Machine-learning estimates, not calculations

Crystal; Method; Remark; Result
P63/mmc Zr(0001) on Pnma ZrPtGe(100); ML-predicted r2SCAN+rVV10; -; work of interfacial separation 3.85 J/m2
P6_3/mmc Co(10-10) on Fm-3m Ag(100); ML-predicted r2SCAN+rVV10; -; work of interfacial separation 2.49 J/m2
P4/mmm NbRu(111) on P3_121 BeF2(10-10); ML-predicted r2SCAN+rVV10; this method failed a lab check: work of separation; work of interfacial separation 1.08 J/m2
R32 Ni3S2(10-11) on I4/mmm HfH2(101); ML-predicted r2SCAN+rVV10; -; work of interfacial separation 1.95 J/m2
Cmc2_1 Sr2Nb2O7(010) on Pnma Sb2Se3(101); ML-predicted r2SCAN+rVV10; -; work of interfacial separation 0.25 J/m2
I41/amd YSi2(001) on Pm-3m ScPt(110); ML-predicted r2SCAN+rVV10; -; work of interfacial separation 2.35 J/m2
Be(0001)/Hf-ended SrHfO3(010); ML-predicted r2SCAN+rVV10; this method failed a lab check: a work of adhesion's change between two substrates; work of separation (WoS) 1.17 J/m2
Fm-3m ThP(100) on P-6m2 WC(10-10); ML-predicted r2SCAN+rVV10; -; work of interfacial separation 2.59 J/m2
Fm-3m ZrB12(100) on P6/mmm YB2(10-11); ML-predicted r2SCAN+rVV10; -; work of interfacial separation 3.41 J/m2
R-3m PdCoO2(0001) on P4/mbm RbAlF4(001); ML-predicted r2SCAN+rVV10; this method failed a lab check: work of separation; work of interfacial separation 0.41 J/m2
P63/mcm Ti5Si3(10-11) on R3m NiS(11-20); ML-predicted r2SCAN+rVV10; -; work of interfacial separation 3.69 J/m2
P-6m2 WN(10-10) on I4/mmm WSi2(101); ML-predicted r2SCAN+rVV10; -; work of interfacial separation 1.94 J/m2